Surrogate-model predictions

* Zr-ended ZrB$_{2}$ (0001) covered by NiAl (110): ML-estimated r2SCAN+rVV10 (remark: this method has passed no lab check, and failed one on pairs that react) separation work 4.1 J m⁻²